These calculated values have been blurred a little, so none is exact

With approximate HSE06, we obtain for La on Hf's site next to La on Hf's site in monoclinic HfO2 (remark: the host may rearrange around La_Hf–La_Hf(+1); a lower state of La_Hf–La_Hf(+1) may be missing; the host may rearrange around La_Hf–La_Hf(0)) a ε(+1/0) above the valence band maximum of 0.35 eV.
Calculations on carbon substituting for oxygen beside a carbon atom occupying an oxygen site in α-quartz SiO2 with approximate HSE06 (remark: the host may rearrange around C_O–C_O(+2)) yield a transition level above valence band (+2/0) of 2.08 eV.